# Properties predicted by machine learning for real and hypothetical materials (not simulated directly)

tetragonal NaGaGeS4 (#82), S vacancy (V_S) by ML-DD-RSH-CAM (remark: further charges may be stable) => ε(0/-) − Ev 3.44 eV
orthorhombic Cu4MgO3 (#25) by ML-r2SCAN meta-GGA => bulk modulus B0 97 GPa